# Estimates from a network trained on simulations for materials that may not exist (not first-principles results)

compound	space group	functional	largest shear thickness coupling k2 [%]
Pt$_2$ScNbO$_6$	R3	ML-DFT (r2SCAN)	16.7
CaSrNiF6	P42nm	ML-r2SCAN+U and HSE06	0.1
Cu$_2$PoTeSe$_3$S$_2$	Pmn2$_1$	ML-DFT (r2SCAN)	1.8
CdMg4Te4Se	Imm2	ML-r2SCAN+rVV10 and r2SCAN	1.8
NaZnAlF$_6$	P321	ML-DFT (r2SCAN)	0.2
LaLuO$_2$Se	P1	ML-DFT (r2SCAN)	5.5
MgCdSO	Cc	ML-r2SCAN+rVV10 and r2SCAN	12.1
SrZnOSe	P6$_3$mc	ML-DFT (r2SCAN)	4.6
Nb$_3$VFe$_3$O$_{14}$	P3	ML-r2SCAN+U and HSE06	8.0
Sm$_3$NbO$_7$	C222$_1$	ML-DFT-PBEsol	0.3
strontium zinc oxide	P-4m2	ML-DFT (r2SCAN)	35.8
MnScInF6	P312	ML-r2SCAN+U and HSE06	4.2
NdBiV$_2$O$_8$	I-4m2	ML-DFT (r2SCAN)	3.9
Lu$_5$La$_3$O$_{12}$	I2$_1$2$_1$2$_1$	ML-DFT (r2SCAN)	0.0
RaCoTe$_2$O$_7$	Ama2	ML-DFT (r2SCAN)	1.8
CdIn$_2$Te$_3$Se	P1	ML-r2SCAN+rVV10 and r2SCAN	1.5
Nb$_2$Co$_2$InSb	I-42d	ML-DFT (r2SCAN)	9.5
As	P3121	ML-r2SCAN+rVV10 and r2SCAN	6.6
CaTi2SnO6	Amm2	ML-DFT (r2SCAN)	13.1
MgP2	Pna21	ML-DFT (r2SCAN)	0.4
HfGeTeO$_3$	Cmc2$_1$	ML-r2SCAN+rVV10 and r2SCAN	3.5
Cu$_2$CoO$_4$	P4$_1$22	ML-r2SCAN+U and HSE06	0.0
FeGeO2	P1	ML-r2SCAN+U and HSE06	19.3
thallium(III) selenide	P6$_1$	ML-r2SCAN+rVV10 and r2SCAN	4.0
GaAl$_2$Ge$_2$As$_3$	R3m	ML-DFT (r2SCAN)	0.3
LiVHP$_3$O$_{10}$	Pca2$_1$	ML-r2SCAN+U and HSE06	1.5
PtNb(AsO$_4$)$_3$	Pmm2	ML-DFT (r2SCAN)	1.0
B$_3$VTe$_4$	P-43m	ML-r2SCAN+rVV10 and r2SCAN	1.2
MgCdTe4S7	Amm2	ML-r2SCAN+rVV10 and r2SCAN	14.1
CdZnO2	Pmn21	ML-DFT (r2SCAN)	18.6
SrZn$_3$O$_4$	P-62c	ML-DFT (r2SCAN)	7.8
Bi3TaO7	C2221	ML-DFT-PBEsol	0.6